Neural-network predictions.

tetragonal MnCr2TiI6 (space group I41/amd, no. 141), (001) slab / ML-r2SCAN / work function: 4.35 eV